Properties predicted by machine learning for materials that may not exist (not calculations)

When Si0.125Ge0.875/In0.6875Al0.3125As0.1875P0.8125 on InAs0.375P0.625(001) is calculated with ML-HSE06 + SOC, the estimated Eg(In0.6875Al0.3125As0.1875P0.8125) is 1.53 eV.
When orthorhombic SrYAuSe2S in Cmcm is calculated with ML-DFT-r2SCAN, the binding energy E_pol of a hole polaron is 39 meV.